A fitted model's guesses for materials that may not exist

Sc2AlTe5Pd4 (I4mm) by ML-r2SCAN => bulk resistivity × electron mean free path 36.0 ×10⁻¹⁶ Ω m²